Learned estimates of DFT results for real and hypothetical materials.

YAl3O6(011) (P2_1/m, monoclinic), from the bulk band edges by ML-DFT (r2SCAN) → ionization potential 7.84 eV
LiGa3As2Se2 (P-4m2) by ML-DFT (r2SCAN) → me* 0.113 m₀